bilayer GeThBr6 was studied in ML-r2SCAN+rVV10 (remark: this method failed a lab check), where its work of separation equals 0.268 J/m². melt-quenched amorphous 43.9BaO-40.8ZrO₂-13.3TiO₂-2Al₂O₃ (mol%) was studied in ML-r2SCAN+rVV10 (remark: a learned potential made the glass), where its Young's modulus equals 68 GPa. Within ML-r2SCAN+rVV10, a-(TeO2)0.424(TiO2)0.391(Ga2O3)0.087(PbO)0.098 (remark: a learned potential made the glass) is found to have a density of 5.18 g/cm³. N on Zn's site in Zn4P6SN12 (I-43m) was studied in ML-r2SCAN with HSE06 band edges (remark: further charges may be stable), where its transition level above valence band (+1/0) equals 1.59 eV. a NbSb gate on amorphous ZrO2 was studied in ML-r²SCAN (remark: a learned potential made the glass; this method failed a lab check), where its effective work function equals 4.41 eV. Zn0.0625Cd0.9375Te/CdSe0.1875Te0.8125 on CdTe(001) was studied in ML-HSE06 + SOC (remark: this method failed a lab check), where its electron barrier from the first layer into the second equals -0.21 eV. F on O's site in C14H21NO (P21) was studied in ML-r2SCAN+rVV10 with HSE06 band edges (remark: further charges may be stable), where its transition level above valence band (0/-1) equals 4.68 eV. Within ML-r2SCAN+rVV10 with HSE06 band edges, orthorhombic La4O4Se3(100) deposited on cubic Ge(110), coincidence cell 2 is found to have a valence offset (film less substrate) of -1.54 eV. Within an ML model of a learned potential, amorphous Si87Ti13 oxide is found to have a density of 2.26 g/cm³. Within ML-r2SCAN+rVV10, SrB2Se6 in bilayer form (remark: this method failed a lab check) is found to have a work of separation of 0.353 J/m². Within ML-r2SCAN+rVV10, Li2MoSe3S (P1, no. 1) (at 300 kelvin) is found to have an isotopically pure lattice thermal conductivity of 2.14 W/(m K). Within ML-r2SCAN with HSE06 band edges, a native S interstitial in Tl6SeS2 (P31m, no. 157) (remark: further charges may be stable) is found to have a transition level above valence band (+1/0) of 0.23 eV. LiMnVF6 (P4_2nm, no. 102) was studied in ML-r2SCAN+U+rVV10, where its bulk modulus equals 77 GPa. Within ML-r2SCAN+rVV10, Pd5As3 (C2) is found to have a plasma frequency of 3.11 eV. Within ML-r²SCAN, the (311) surface plane of Na2CdPbF6 (Fd-3m, no. 227) is found to have an ionization potential of 6.32 eV. Within ML-r²SCAN, amorphous Zr67Na33 oxide (remark: a learned potential made the glass) is found to have a static dielectric constant of 18.3. Li2ZrO3 (P-1) was studied in ML-r²SCAN, where its bulk modulus equals 103 GPa. Cmcm Y3Ge4(001) on Fm-3m HfO2(110) was studied in ML-r2SCAN+rVV10 with HSE06 band edges (remark: this method failed a lab check), where its electron barrier equals 1.27 eV. Au3HSe2O8 (P-1) was studied in ML-r²SCAN, where its hole mass equals 2.22 m_e. a GdSi2 contact to Ga2AsP(001) was studied in ML-r2SCAN with HSE06 band edges (remark: this method failed a lab check; 4f levels left out), where its electron barrier equals 0.99 eV. Within ML-r2SCAN+rVV10 with HSE06 band edges, the corundum-type In2O3(0001)/Sn(100) interface is found to have an electron barrier of -0.49 eV. a LaIn0.5Sc0.5O3/AgTaO3 heterostructure, pseudomorphic on BaHf0.25Ti0.75O3(001) was studied in an ML model of a dielectric-dependent hybrid + SOC (remark: this method failed a lab check), where its electron barrier from the first layer into the second equals -2.60 eV. O on S's site in HgS (F-43m) (in the growth that favours it most) was studied in ML-r2SCAN+rVV10 with HSE06 band edges (remark: further charges may be stable), where its formation energy with Fermi level in mid gap equals 0.87 eV. Within ML-r2SCAN+rVV10, Nb3SeBr7 in bilayer form (remark: this method failed a lab check) is found to have a work of separation of 0.249 J/m².